A fitted model's guesses for possibly hypothetical materials (not simulated directly):

[ML-r2SCAN] Ni2Nb3Ta6S6 (space group Fmmm): unscreened plasma energy of the conduction electrons = 2.16 eV
[ML-r2SCAN] CaMg2Sr2 (space group C2/c): unscreened plasma energy of the conduction electrons = 3.16 eV